Calculated results with some random noise added

Compound, System, Method, Transition level for -1/-3 relative to the VBM [eV]
polar orthorhombic HfO2, first-neighbour pair formed by an extra H atom between lattice sites and the Sr_Hf substitutional defect, approximate HSE06, 4.27